Machine-learning estimates, not calculations

According to surrogate r2SCAN+rVV10, tetragonal PtS (101) with a C15 MgCu₂ (100) overlayer (remark: this method failed a lab check: work of separation) has a work of separation of 2.29 J/m².
According to surrogate r2SCAN+rVV10, Cmcm Zr3AlN(001) on Cmcm ZrSi(001) has a work of separation of 2.82 J/m².
At the surrogate r2SCAN+rVV10 level, Ba(110) on NaCl(110) (rock salt structure) (remark: this method failed a lab check: a work of adhesion's change between two substrates) shows a work of separation of 0.48 J/m².
At the surrogate r2SCAN+rVV10 level, trigonal Er₂O₂Se (0001) with a cubic TaC (100) overlayer (remark: this method failed a lab check: work of separation) shows a work of separation of 1.6 J/m².
At the surrogate r2SCAN+rVV10 level, the Ta-terminated TaB₂ (0001) (aluminium diboride structure)–Cd (0001) interface (remark: this method has passed no lab check, and failed one on pairs that react) shows a work of separation of 3.08 J/m².
According to surrogate r2SCAN+rVV10, tetragonal TlInSe₂ (100) with a tetragonal BaWO₄ (101) overlayer has a work of separation of 0.23 J/m².
According to surrogate r2SCAN+rVV10, CsCl-type TmTl (100) with a fcc Al (100) overlayer has a work of separation of 2.34 J/m².
At the surrogate r2SCAN+rVV10 level, rhombohedral MoB₂ (10-14) with a hexagonal VP (10-10) overlayer shows a work of separation of 2.56 J/m².
At the surrogate r2SCAN+rVV10 level, Pnma Pd3B(001) on I4/mmm Na4OI2(001) (remark: this method failed a lab check: work of separation) shows a work of separation of 0.61 J/m².
According to surrogate r2SCAN+rVV10, FeB-type ZrGe (001) with a trigonal Ag₂F (10-10) overlayer has a work of separation of 2.15 J/m².
According to surrogate r2SCAN+rVV10, orthorhombic Cu₂GeTe₃ (010) with a cubic TiN (100) overlayer has a work of separation of 0.7 J/m².
According to surrogate r2SCAN+rVV10, R-3m B(10-11) on P-3c1 Mg4Nb2O9(0001) has a work of separation of 2.53 J/m².
According to surrogate r2SCAN+rVV10, Im-3m W(111) on Fm-3m HfC(100) has a work of separation of 3.11 J/m².
At the surrogate r2SCAN+rVV10 level, orthorhombic Ru₂Si (010) with a hexagonal TaS₂ (0001) overlayer shows a work of separation of 1.72 J/m².
At the surrogate r2SCAN+rVV10 level, tetragonal SrGa₄ (112) with a MAX-phase Ti₂GaN (0001) overlayer shows a work of separation of 3.08 J/m².
According to surrogate r2SCAN+rVV10, Co(0001) on NiGe(011) (MnP structure) (remark: this method has passed no lab check, and failed one on pairs that react) has a work of separation of 2.96 J/m².
According to surrogate r2SCAN+rVV10, cubic AuZn (111) with an orthorhombic Pd₃S (001) overlayer has a work of separation of 2.74 J/m².
According to surrogate r2SCAN+rVV10, rhombohedral AlF₃ (01-12) with a tetragonal LiOH (001) overlayer has a work of separation of 0.19 J/m².
According to surrogate r2SCAN+rVV10, P63/mmc Co(10-11) on R-3m NaHoS2(0001) (remark: this method failed a lab check: work of separation) has a work of separation of 0.44 J/m².
According to surrogate r2SCAN+rVV10, P6/mmm YGa2(0001) on Fd-3m HfMo2(100) has a work of separation of 3.58 J/m².
At the surrogate r2SCAN+rVV10 level, monoclinic As₂Se₃ (010) with a cubic LuRh₂ (110) overlayer (remark: this method failed a lab check: work of separation) shows a work of separation of 2.11 J/m².
According to surrogate r2SCAN+rVV10, c-BN (110) with a tetragonal Ta₃B₂ (100) overlayer (remark: this method failed a lab check: work of separation) has a work of separation of 2.16 J/m².
At the surrogate r2SCAN+rVV10 level, rhombohedral Ba₂BiSbO₆ (11-20) with a bcc Cr (110) overlayer (remark: this method failed a lab check: work of separation) shows a work of separation of 3.27 J/m².
At the surrogate r2SCAN+rVV10 level, Pm-3m Ti3AlC(111) on Pnma Ni3B(010) shows a work of separation of 5.37 J/m².